Estimated by a model fitted to DFT

compound & functional & remark & work of separation [J/m²] \\
\hline
Ce(001) on W-ended W2B(001) (CuAl2 structure) & ML-estimated r²SCAN+rVV10 & this method has passed no lab check, and failed one on pairs that react & 3.9 \\
Tl (0001) on an anti-CdI2-type Nb₂C (01−12) substrate & ML-estimated r²SCAN+rVV10 & this method has passed no lab check, and failed one on pairs that react & 1.9 \\
Im-3m Li(111) on R-3c Ga2O3(0001) & ML-estimated r²SCAN+rVV10 & this method failed a lab check: work of separation & 3 \\
Rh (001) on a fluorite-type ThO₂ (110) substrate & ML-estimated r²SCAN+rVV10 & this method failed a lab check: a work of adhesion's change between two substrates & 1.6 \\